Estimates, from a fitted model

For each compound: ML-estimated formation enthalpy [eV atom⁻¹]; ML-estimated mean atomic volume [Å³]; ML-estimated rigidity modulus [GPa]; ML-estimated coefficient of linear thermal expansion [10⁻⁶ K⁻¹]
Bi4Pt3Se12, -0.31 24.5 19.8 13.3
YbRh5, -0.27 16.11 85 9.1
Li2S7Ti3, -1.50 18.18 28.1 21.1
Mo2Ni3O9, -1.71 11.21 55 10.0
Al2Ga, -0.04 17.22 27.3 20.9
AgRbS (Pnma, orthorhombic), -0.80 28.5 9.6 28.8
Co2FeOs, -0.02 12.21 92 7.6
Ta3Tl, 0.09 18.58 55 7.1
CaNb2Ta, 0.10 21.2 32.5 9.2
F8Mg3Pb, -3.43 12.32 39.0 15.0
BHTe (P3m1, trigonal), -0.01 18.03 15.9 16.6
EuAl1.85Ga2.15 (I4/mmm, tetragonal), -0.47 20.7 35.0 16.7
R-3m CaTaC2, -0.46 13.35 112 8.8
Hg2Li (P6/mmm, hexagonal), -0.33 19.85 14.7 38.2
sulfur monoxide, -0.85 19.49 6.5 30.9
AlCaClO4Si, -3.24 12.64 61 9.7
Cl6K2LaNa, -2.43 30.0 9.2 30.7
AlO7RbTa2, -3.02 14.29 65 5.7
Fe5Ga, -0.08 12.15 70 12.3
Cd2N6, 0.53 14.73 15.5 20.6
MoS0.3Se1.7, -0.81 19.81 34.4 8.9
BaCuLa2O5, -2.99 15.08 53 11.4
Ca6Mg3O17Ru4, -2.45 11.75 55 9.8
Mg11O3, -1.00 17.00 30.4 21.6